Compound  Symmetry  Theory  Remark  Result
InTa₄S₈  P4/mbm, no. 127  ML-r2SCAN  -  shear modulus 37.5 GPa
amorphous SiO2/HfO2 with an oxide layer of 75% Ce and 25% Zr  -  ML-r2SCAN  a learned potential made the glass; this method failed a lab check; the HfO2 is largely crystalline  gate threshold voltage shift -0.440 V